These calculated values have been blurred a little, so none is exact.

The approximate r2SCAN value of the transition level above valence band (+2/+1) for Ti on Ga's site next to Zn on Ga's site in beta-Ga2O3 (C2/m) is about -0.6 eV.
Entry for F on O's site next to P on Ge's site in alpha-quartz GeO2 (P3121) (remark: F_O–P_Ge(0) has rearranged away from the named sites): approximate PBE0 transition level above valence band (+2/0) = 4.36 eV.
Approximate r2SCAN transition level above valence band (+1/0) for a pair made of an arsenic substitutional on silicon and a nitrogen substitutional on carbon in 4H-SiC (#186): 1.3 eV.
The approximate PBE0 prediction for the transition level above valence band (+3/+1) of interstitial Ga in beta-Ga2O3 (C2/m) is about 4.8 eV.
The short answer is that the approximate r2SCAN transition level above valence band (-1/-2) for a pair made of an oxygen substitutional on nitrogen and the gallium vacancy in wurtzite GaN is 1.10 eV.
